| Crystal | Space group | System | Theory | Electron affinity χ [eV] |
|---|---|---|---|---|
| ZnNiO(AsO$_4$) | P2$_1$ | (20-1) facet, from the bulk band edges | ML-HSE06 | 6.3 |
| BaZn$_2$P$_2$ | P-3m1 | (10-10) facet, from the bulk band edges | ML-r2SCAN+rVV10 | 2.2 |